A fitted model's guesses for real and hypothetical materials:

Sn₂P₂O₇ [P-1] / ML-r2SCAN+rVV10 / electron effective mass m* 1.07 m_e
Ba7Sb4O [C2/m] / ML-r2SCAN meta-GGA / electron effective mass m* 0.89 m_e